Estimates from a network trained on simulations (not first-principles results)

ML-DFT (r2SCAN) run on Cd3(AsO4)2 (space group R3, #146) finished: shear modulus = 23.6 GPa
ML-DFT (r2SCAN) run on Mo4RhCa (space group P4/mmm, #123) finished: shear modulus = 62 GPa
ML-DFT (r2SCAN) run on Hf2CdGa6O14 (space group P-1) finished: shear modulus = 65 GPa
ML-DFT (r2SCAN) run on Mg2V3Si3 (space group I422, #97) finished: shear modulus = 83 GPa